Approximate values: calculated results with some random noise added.

In this work, the transition level below conduction band (-2/-3) for a silicon monovacancy in β-Si₃N₄ (P6₃/m) (remark: v_Si can rearrange into a lower defect) at the approximate hybrid DFT (HSE06) level is about 3.07 eV.
The segregation energy (from the interior of Ge) that approximate hybrid DFT (HSE06) assigns to tellurium replacing germanium or silicon at the interface between the Ge layer and the Si₀.₂₅Ge₀.₇₅(001) substrate (1.59 x 10^14 cm^-2) (remark: the alloy is an ordered stand-in) is about -0.14 eV.
Method: approximate DFT (r2SCAN); property: migration barrier (in all three dimensions); structure: interstitial antimony diffusion in diamond-cubic Si (+1 charge state) (remark: In r2SCAN a form with the displaced host atom further from the guest, or the host further rearranged, lies up to 0.3 eV below the lowest compact form); value: about 0.98 eV.
Based on approximate hybrid DFT (HSE06), the binding energy (positive if they attract) (between neutral defects) for silicon on the germanium site adjacent to nitrogen on the oxygen site in alpha-quartz GeO₂ is estimated at -0.57 eV.
The predicted conduction offset (film less substrate) for K₂PdCl₄(100) (P4/mmm) deposited on Bi₂Se₃(0001) (R-3m), using approximate r²SCAN+rVV10 with HSE06 band edges, is about 2.38 eV.
Going by approximate hybrid DFT (HSE06), the binding energy (positive if they attract) (between neutral defects) for sodium on the tin site adjacent to indium on the tin site in α-SnO (P4/nmm) should be about 0.42 eV.
Turning to interstitial lanthanum diffusion in rutile TiO₂ (+3 charge state) (remark: The r2SCAN search in the smaller supercell gave a path whose top lies 0.3 eV above this path's highest saddle in that same cell; r2SCAN's barrier changed by -0.38 eV from the smaller supercell to the larger, so it may not be converged in the cell's size; In r2SCAN a form with the displaced host atom further from the guest, or the host further rearranged, lies up to 0.7 eV below the lowest compact form), the approximate DFT (r2SCAN) migration barrier (in all three dimensions) amounts to 1.5 eV.
Turning to the 2D heterostructure LaOBr/WSSe, the approximate r²SCAN+rVV10 with HSE06 band edges electron barrier from the lower sheet into the upper amounts to 1.00 eV.
The solute-vacancy binding energy (positive if they attract) obtained with approximate DFT (r2SCAN) for Ni migration by the vacancy mechanism in Cu (Fm-3m, fcc, on Cu's site, paired with a vacancy of Cu) is 0.0 eV.
What does approximate hybrid DFT (HSE06) give for the migration barrier (within the (0 0 1) plane) of interstitial potassium diffusion in wurtzite ZnO (+1 charge state)? 0.0 eV.
For a system consisting of a silicon monovacancy adjacent to sulfur on the carbon site in 4H-SiC (remark: S_C–v_Si can rearrange into a lower defect), the approximate hybrid DFT (HSE06) transition level below conduction band (+1/0) is 1.6 eV.
